Surrogate-model predictions

When interstitial N directly beside Sc substituting for Hf in polar orthorhombic HfO2 is calculated with surrogate HSE06, the binding energy of the 0 complex is 0.46 eV.
When a Li atom at an interstitial site beside a Pd_C substitution in 4H-SiC is calculated with ML-estimated HSE06, the pair binding energy at total charge +2 is 0.2 eV.